Learned estimates of DFT results for known or invented materials (not first-principles results).

Zr2Se2S (space group Fddd)
functional: ML-r2SCAN+D4
E_form: -1.70 eV per atom